{"compound": "Ag₂BeSiO₄", "space_group": "Pc", "system": "(010) slab", "method": "ML-DFT (r2SCAN)", "IP [eV]": 5.7}
{"compound": "SrGa₃Ag₃GeSe₈", "space_group": "P1̄", "system": "(101̄) slab", "method": "ML-DFT (r2SCAN)", "IP [eV]": 5.3}
{"compound": "La3O4At", "space_group": "P4/mmm", "system": "(110) surface", "method": "ML-r²SCAN+rVV10", "IP [eV]": 4.5}
{"compound": "GeAsP", "space_group": "C2/m", "system": "(301) slab", "method": "ML-r²SCAN+rVV10", "IP [eV]": 5.2}
{"compound": "Ag₂BeSnSeS₃", "space_group": "Pc", "system": "(010) slab", "method": "ML-DFT (r2SCAN)", "IP [eV]": 6.0}
{"compound": "Cd2Ta2O7", "space_group": "C2/m", "system": "(010) surface", "method": "ML-DFT (r2SCAN)", "IP [eV]": 7.0}
{"compound": "Mg₄TeSe₃", "space_group": "P2₁3", "system": "(100) slab", "method": "ML-r²SCAN+rVV10", "IP [eV]": 6.1}
{"compound": "AgGaO2", "space_group": "P-4m2", "system": "(112) surface", "method": "ML-r²SCAN+rVV10", "IP [eV]": 6.0}